A fitted model's guesses for materials that may not exist (not calculations):

With ML-r2SCAN+rVV10, we obtain for tetragonal NbAs (001)/cubic CuBr (110) (remark: this method failed a lab check) a work of separation of 2.30 J m⁻².
Calculations on tetragonal KN3 (100)/4H SiC (0001)A with ML-r2SCAN+rVV10 (remark: this method failed a lab check) yield a work of separation of 1.46 J m⁻².
With ML-r2SCAN+rVV10, we obtain for P63/mmc MnBi(10-10) on I-4 ZnGa2Se4(100) (remark: this method failed a lab check) a work of separation of 0.76 J m⁻².
Calculations on rutile-type IrO2 (110)/spinel ZnCr2O4 (100) with ML-r2SCAN+rVV10 (remark: this method failed a lab check) yield a work of separation of 3.08 J m⁻².